Neural-network predictions for materials that may not exist (not calculations):

compound & space group & method & remark & predicted smallest direct band-gap energy E$_g$,dir [eV] \\
\hline
monoclinic IrSbS$_4$ & #10 & ML-hybrid DFT (HSE06) & - & 1.78 \\
W3Se4S2 & Cmcm & ML-HSE06+D3 & - & 1.42 \\
monoclinic Tb$_2$Hf$_3$B$_2$O$_{12}$ & #5 & ML-hybrid DFT (HSE06) & 4f levels left out & 6.26 \\
C12H12CuK2O6 & Cc & ML-hybrid DFT (HSE06) & - & 3.98 \\
trigonal SrSn$_2$Br$_6$ & #162 & ML-HSE06+D3 & - & 3.34 \\
tetragonal Ba$_8$Sr$_7$CaTi$_{16}$O$_{48}$ & #107 & ML-r2SCAN+U & - & 2.45 \\
tetragonal Cs$_2$BaNp$_2$O$_7$ & #139 & ML-hybrid DFT (HSE06) & - & 2.92 \\
monoclinic KAlCrO$_5$ & #15 & ML-DFT (r2SCAN) & - & 1.82 \\
cubic SrMgO$_2$ & #227 & ML-DFT (r2SCAN) & - & 3.82 \\
cubic Cs$_2$MnF$_6$ & #225 & ML-hybrid DFT (HSE06) & - & 5.66 \\
CuTeF6 & P-1 & ML-r2SCAN+U & - & 1.28 \\
Ba9Sn10P6Se32 & P-1 & ML-hybrid DFT (HSE06) & - & 1.83 \\
Rb4V2Te3SeS2 & C2/m & ML-r2SCAN+rVV10 & - & 0.71 \\
monoclinic O$_{10}$H$_{10}$P$_6$ & #4 & ML-hybrid DFT (HSE06) & - & 6.99 \\
rhombohedral ZnCdSeS & #160 & ML-GW (G0W0 from HSE06) & - & 2.34 \\
monoclinic NaCoO$_2$ & #12 & ML-hybrid DFT (HSE06) & - & 4.12 \\
orthorhombic NiCr$_2$O(PO$_4$)$_2$ & #62 & ML-hybrid DFT (HSE06) & - & 3.44 \\
VRb2KSe3O & #119 & ML-r2SCAN+rVV10 & - & 1.66 \\
monoclinic As$_2$O$_2$Se & #15 & ML-GW (G0W0 from r2SCAN) & - & 3.15 \\
orthorhombic Ni$_2$GeSnO$_6$ & #51 & ML-r2SCAN+U & - & 1.70 \\
C16H14Cu2I2N4O2 & P21/c & ML-hybrid DFT (HSE06) & - & 2.05 \\
monoclinic Cs$_{11}$Sb$_3$Mg$_{13}$ & #6 & ML-hybrid DFT (HSE06) & - & 0.69 \\
tetragonal BePt$_4$S$_5$ & #119 & ML-hybrid DFT (HSE06) & - & 1.82 \\
monoclinic LiInSi$_2$N$_4$ & #7 & ML-DFT (r2SCAN) & - & 3.60 \\